compound, symmetry, system, theory, remark, result
"amorphous bismuth-germanium-silicon-sulfur (11 at.% Bi, 14 at.% Ge, 11 at.% Si and 64 at.% S)", -, -, an ML model of a learned potential, -, volumetric mass density 2.70 g/cc
Zn4SeSO2, "P-3, no. 147", -, ML-r2SCAN, -, hole mass 1.01 mₑ
"LaxY1−xScO3 (x = 0.5)/BiInO3, coherently strained to (001)-oriented KSbO3", -, -, an ML model of a dielectric-dependent hybrid + spin-orbit coupling, this method failed a lab check, valence band discontinuity ΔE_v (positive if higher in La0.5Y0.5ScO3) -0.91 eV
Cu2BiLaO2Se2, "P4mm, no. 99", magnesium dopant on a copper site (Mg_{Cu}), ML-HSE06, further charges may be stable, charge-state transition level (+1/0) referenced to the VBM 1.02 eV